A fitted model's guesses for materials that may not exist (not calculations)

When Y₆C₂AsSe₃ (C2/m) is calculated with ML-r²SCAN, the bulk modulus B is 95 GPa.

When TiNbB (Cmcm) is calculated with ML-r²SCAN, the bulk modulus B is 189 GPa.

We ran ML-r²SCAN+rVV10 on GeSb₄Se₇ (P3̄m1) and found that its bulk modulus B is 34 GPa.

When La₈Bi₄AsTe₃ (R3̄m) is calculated with ML-r²SCAN+rVV10, the bulk modulus B is 58 GPa.

We ran ML-r²SCAN+U on YMoO₄ (C2) and found that its bulk modulus B is 153 GPa.

We ran ML-r²SCAN on NdTc2 (P63/mmc) and found that its bulk modulus B is 147 GPa.

When CaAgAl (Imm2) is calculated with ML-r²SCAN, the bulk modulus B is 57 GPa.

We ran ML-r²SCAN on Mg₂VRu₄O₁₄F₂ (C2/m) and found that its bulk modulus B is 142 GPa.

When Sc₃Al₂Rh (P4/mmm) is calculated with ML-r²SCAN, the bulk modulus B is 96 GPa.

We ran ML-r²SCAN on SrMg2Al2N4 (P4/m) and found that its bulk modulus B is 134 GPa.

When BiIr4Se8 (C2/m) is calculated with ML-r²SCAN, the bulk modulus B is 97 GPa.

We ran ML-r²SCAN+U on Cr₂S₃O₁₂ (Pbcn) and found that its bulk modulus B is 63 GPa.

When BaAg₂ZnAl (I4̄m2) is calculated with ML-r²SCAN, the bulk modulus B is 51 GPa.

When BaAg(SO₄)₂ (C2/m) is calculated with ML-r²SCAN, the bulk modulus B is 36 GPa.

When Ta6Si2Te3Se6S14 (Pm) is calculated with ML-r²SCAN+rVV10, the bulk modulus B is 26 GPa.

When In₃IrRh₁₆Se₁₂ (I4/mmm) is calculated with ML-r²SCAN, the bulk modulus B is 136 GPa.